Values estimated by a neural network for known or invented materials (not calculations)

1. Pnma BaCO3(001) on F-43m GaP(100): ML-r²SCAN+rVV10 (remark: this method failed a lab check) interface separation energy 0.70 J m-2
2. PtGe<sub>2</sub> contact on GaAs(100): ML-DFT (r2SCAN) interfacial energy γ 0.78 J m-2
3. MgCu<sub>2</sub> contact on Si(111): ML-DFT (r2SCAN) interfacial energy γ 0.56 J m-2
4. Y4Mg2HgO8 (Pmmn): ML-DFT (r2SCAN) ε(0) 16.6
5. Br in the Ru matrix (T = 600 K): ML-DFT (r2SCAN) grain boundary segregation free energy -1.58 eV
6. ScTlSe2 (R3m), interstitial Sc: ML-hybrid DFT (HSE06) (remark: further charges may be stable) trap level E<sub>t</sub> − E<sub>v</sub> (+1/0) 0.71 eV
7. 1L PtS<sub>2</sub>/ZrSiS: ML-r²SCAN+rVV10 with HSE06 band edges (remark: this method failed a lab check) Schottky barrier to the conduction band 0.72 eV
8. As1 Pb1 Ti5 (P4/mmm): ML-r²SCAN, quasi-harmonic to first order mean linear thermal expansion coefficient at 300 K from r2SCAN 9.9 ppm/K